Machine-learning estimates, not calculations

crystal  method  remark  result
F-43m AlSb(110) on Pnma GdAlO3(001)  estimated r2SCAN+rVV10  -  separation work 1.13 J/m²
P4/mmm MnGa(001) on P63mc CdBr2(0001) [4H polytype]  estimated r2SCAN+rVV10  this method failed a lab check: work of separation  separation work 0.53 J/m²
film of HoRh(100) on B6O(01-12)  estimated r2SCAN+rVV10  this method failed a lab check: work of separation  separation work 3.68 J/m²
film of Cd2GeAs4(001) on Li3N(10-10)  estimated r2SCAN+rVV10  -  separation work 0.54 J/m²
film of Nb(110) on SnSe(010) (Cmcm)  estimated r2SCAN+rVV10  this method failed a lab check: work of separation  separation work 2.5 J/m²
film of Nb3Pt(110) on InP(110)  estimated r2SCAN+rVV10  this method failed a lab check: work of separation  separation work 3.2 J/m²
film of CdZnTe2(100) [zincblende (110)] on RbCl(100)  estimated r2SCAN+rVV10  -  separation work 0.2 J/m²
film of Ru2B3(10-11) on Bi2O2Se(112)  estimated r2SCAN+rVV10  this method failed a lab check: work of separation  separation work 1.47 J/m²
film of RbAu(100) on Si3Ge(112) [diamond structure (110)]  estimated r2SCAN+rVV10  -  separation work 1.54 J/m²
film of Ta5Ge3(110) on cubic HfO2(110)  estimated r2SCAN+rVV10  this method failed a lab check: work of separation  separation work 2.68 J/m²
P63/mmc Ti(0001) on I4/mmm Gd2BiO2(103)  estimated r2SCAN+rVV10  -  separation work 3.08 J/m²
film of WC(10-10) on LaMg3(100)  estimated r2SCAN+rVV10  -  separation work 3.16 J/m²
film of Ba2OTe(001) on AlF3(10-14)  estimated r2SCAN+rVV10  -  separation work 0.4 J/m²
Fm-3m PrH2(111) on R-3m RbLuO2(0001)  estimated r2SCAN+rVV10  this method failed a lab check: work of separation  separation work 0.18 J/m²
film of LaGa2(0001) on Nb3Te(100)  estimated r2SCAN+rVV10  -  separation work 2.9 J/m²
Pa-3 FeS2(100) on Fddd BaAu2P4(001)  estimated r2SCAN+rVV10  -  separation work 1.03 J/m²
film of CaPtF6(01-12) on MnTiO3(01-12)  estimated r2SCAN+rVV10  -  separation work 1.18 J/m²
Na(110) deposited on fluorite-type PbF2(111)  estimated r2SCAN+rVV10  this method failed a lab check: a work of adhesion's change between two substrates  ideal work of separation (W_sep) 0.92 J/m²
film of Nb3B4(001) on TmAu(100)  estimated r2SCAN+rVV10  -  separation work 3.39 J/m²
film of LaNi2(111) on SrO(100)  estimated r2SCAN+rVV10  this method failed a lab check: work of separation  separation work 0.89 J/m²
Cmcm CaAg(111) on Fm-3m Ir(111)  estimated r2SCAN+rVV10  -  separation work 3.12 J/m²
film of NiAl(110) on TiO(201)  estimated r2SCAN+rVV10  -  separation work 2.32 J/m²
I4/m Nb5Se4(100) on P6/mmm CoSn(10-10)  estimated r2SCAN+rVV10  -  separation work 1.13 J/m²
film of Ni3Ge(100) on HfH2(101)  estimated r2SCAN+rVV10  -  separation work 3.99 J/m²